Machine-learning estimates for possibly hypothetical materials (not simulated directly)

crystal	symmetry	case	theory	remark	result
a-Si27.3Sr8.4Sc4.4O40.1N19.7	-	-	ML-r2SCAN meta-GGA	a learned potential made the glass	energy of formation (E_form) -2.44 eV/atom
Nb3Rh	Pm-3n, no. 223	-	ML-r2SCAN meta-GGA	-	resistivity ρ at 300 K 33.9 uOhm cm
Ti2Si2Ni8Mo2Pd7	I4/mmm	-	ML-r2SCAN meta-GGA	-	formation energy per atom -0.38 eV/atom
La2Zn2O5	Pbam, no. 55	-	ML-PBEsol+U	-	static dielectric constant κ 32.7
N7H8MnO7	P-1, no. 2	-	ML-r²SCAN+rVV10	-	shear modulus G 11.0 GPa
Sc3TiZn4	P4/mmm, no. 123	-	ML-r2SCAN meta-GGA	-	formation energy per atom -0.34 eV/atom
Y2In/BP (001) stack	-	-	ML-r2SCAN meta-GGA	-	areal energy density of the interface -0.19 J m-2
Pt (111) on an YAlO3 (100) substrate	-	-	ML-r²SCAN+rVV10 with HSE06 band edges	-	Schottky barrier height for electrons 4.06 eV
Na (110) on a MgTiO3 (10−14) substrate	-	-	ML-r²SCAN+rVV10	this method failed a lab check	work of separation 0.70 J m-2
GaPt9Cu2	P4/mmm	-	ML-r2SCAN meta-GGA	-	formation energy per atom -0.23 eV/atom
amorphous germanium-arsenic-selenium-sulfur (18 at.% Ge, 29 at.% As, 6 at.% Se and 47 at.% S)	-	-	ML-r²SCAN+D3	a learned potential made the glass	energy of formation (E_form) -0.13 eV/atom
Ca3La4CuGe2O14	I4/mmm, no. 139	-	ML-HSE06 hybrid DFT	-	electronic contribution to the dielectric constant 3.91
TiCu2TePt4	P21/c	-	ML-r2SCAN meta-GGA	without LO-TO splitting	ω_max(Γ) 241 1/cm
Rb2Co3O4	C2/c, no. 15	-	ML-r²SCAN+U	-	formation energy per atom -1.29 eV/atom
NaSnRhS4	Pmmn	-	ML-r2SCAN meta-GGA	-	predicted VBM–CBM gap 1.51 eV
crystalline Al3Sb/amorphous ZrO2 stack, interfacial oxygen 2 nm⁻²	-	-	ML-r2SCAN meta-GGA	a learned potential made the glass; this method failed a lab check	effective metal work function 3.57 eV
C8H18BBr2NO2	P-1, no. 2	(1 0 -3) surface plane	ML-RPBE	-	ΔE_Cl (RPBE) 0.33 eV
LiScZr5S8	P31	-	ML-HSE06 hybrid DFT	-	predicted VBM–CBM gap 0.00 eV
1L-SnO/Sn (100)	-	-	ML-r²SCAN+rVV10	-	rigid work of separation 0.36 J m-2
Y (0001) on a NbN (001) substrate	-	-	ML-r²SCAN+rVV10	this method failed a lab check	work of separation 2.60 J m-2
Ag2MgSnSe4	I-4, no. 82	(1 1 0) surface plane, from the bulk band edges	ML-r2SCAN meta-GGA	-	valence band maximum below the vacuum level 5.98 eV
Pt3In/GaAs (110) stack	-	-	ML-r²SCAN with HSE06 band edges	this method failed a lab check	Schottky barrier height for electrons 0.71 eV
1L-Bi2Te3/Ni (111)	-	-	ML-r²SCAN+rVV10 with HSE06 band edges	this method failed a lab check	Schottky barrier height for electrons -0.73 eV
ScMg6Zr	P4/mmm, no. 123	-	ML-r2SCAN meta-GGA	-	plasma frequency ω_p 3.28 eV
Zn	P63/mmc	dilute Sc solute	ML-r2SCAN meta-GGA	-	solution energy E_sol (elemental solute reference) -0.84 eV
PbGe7O16	Immm, no. 71	-	ML-r²SCAN+U+rVV10	-	predicted VBM–CBM gap 1.64 eV
CuGaS2 (110) [I-42d]/Cu2HgSiTe4 (001) [I-42m]	-	-	ML-r²SCAN+rVV10 with HSE06 band edges	-	valence band step from Cu2HgSiTe4 to CuGaS2 -0.87 eV
1L-arsenene/AuIn2 (111)	-	-	ML-r²SCAN+rVV10	-	rigid work of separation 0.49 J m-2
Sr2InTaO6	C2/m, no. 12	substitutional Ti on the Ta site, optimal growth conditions for forming the defect	ML-r²SCAN with HSE06 band edges	further charges may be stable	formation energy with the Fermi level at midgap -0.30 eV
amorphous germanium-arsenic-tellurium-selenium (53 at.% Ge, 12 at.% As, 28 at.% Te and 7 at.% Se)	-	-	ML-r²SCAN+rVV10	a learned potential made the glass	density ρ 5.30 g/cm^3
La3W15Te17	P63/m, no. 176	(10-10) surface plane	ML-r2SCAN meta-GGA	-	ΔE_H* (r2SCAN) -0.53 eV
Rb2MoO2S2	C2/c, no. 15	-	ML-r²SCAN+U	-	effective mass (holes) 2.55 m_e